These calculated values have been blurred a little, so none is exact.

Applied to a-Ni0.50Si0.50/Si interface model 3 with P_Si in plane 2 (site 1, 4 Si in the first shell), approximate r2SCAN (VASP, relaxed) gives the impurity segregation energy from the bulk as -1.01 eV.
The table lists the approximate HSE06+SOC valence-band offset (first layer minus the second layer) for SiGe (75% Ge)/SiSn (9.375% Sn) (substrate: Si0.25Ge0.75(001)) as about 0.3 eV.
Modelling the 2D heterostructure Mo0.5W0.5S2/GeSe with approximate r2SCAN+rVV10 with HSE06 band edges, one finds that the conduction-band offset (top layer minus the bottom layer) is -0.90 eV.
The short answer is that the approximate r2SCAN+rVV10 with HSE06 band edges conduction-band offset (top layer minus the bottom layer) for the 2D heterostructure Mo0.5W0.5S2/HfSe2 is about 0.58 eV.
Q: What is the approximate HSE06+SOC conduction-band offset (second layer minus the first layer) for In0.25Al0.1875Ga0.5625As/In0.375Al0.625As0.75Sb0.25 (substrate: AlP0.5Sb0.5(001))? A: about 0.52 eV.
The approximate HSE result for the metastable (0/+) CTL above the VBM of a H_i center in alpha-Al2O3 is about 6.3 eV.
The entry for NiRe/a-ZrO2 (remark: a learned potential made the glass) records the approximate r²SCAN unrelaxed Wad as 2.31 J/m^2.
The pair binding energy (neutral pair from neutral constituents, > 0 is attractive) for the (N_P + Si_In) complex in ZB InP, according to approximate HSE, is about -0.11 eV.
According to approximate HSE, the (0/2+) CTL above the VBM for the (O_As + Te_As) complex in zinc blende GaAs (remark: the host may rearrange around O_As–Te_As(0)) equals 0.2 eV.
Using approximate r²SCAN, we find that the shift in band alignment of In0.5Ga0.5P with respect to GaAs for Ga- or In-site Fe at the In0.5Ga0.5P-on-GaAs(001) interface (sheet concentration of 1.56×10¹⁴ atoms/cm²) is 0.07 eV.
The approximate r2SCAN (VASP, on a learned potential's structure, cutoff ev: 450, mesh ang: 32) result for the ΔE_seg per defect of a Σ3(112) grain boundary in Cu with C in hole 1 and C in hole 2 is about 0.16 eV.
The approximate r2SCAN+rVV10 with HSE06 band edges functional places the valence-band offset (film minus the substrate) for F-43m CdSe(110) on a Cmc21 Gd3GaO6(110) substrate (remark: 4f levels left out) at 1.2 eV.
The value we adopt for the approximate r²SCAN upper bound for the barrier height of long-range 3-D migration of Hf_i migration in rhombohedral LiTaO3 (R3c, q=+4) is about 5.09 eV.
Property: pair binding energy (neutral pair from neutral constituents, > 0 is attractive); system: B on Mg's site next to Ti on Mg's site in MgO (Fm-3m) (remark: B_Mg–Ti_Mg can rearrange into a lower defect); approximate HSE value: about 0.41 eV.
The table lists the approximate r²SCAN dopant energy at the interface relative to that in bulk GaAs for O_i at the GaAs/Ge(001) heterointerface (sheet concentration of 0.78×10¹⁴ atoms/cm²) (remark: a nearly equal site gives another shift) as -0.55 eV.
[approximate r2SCAN+rVV10 with HSE06 band edges] The conduction-band offset (top layer minus the bottom layer) for the 2D heterostructure PtTeSe/Mo0.75W0.25S2 is -0.28 eV.
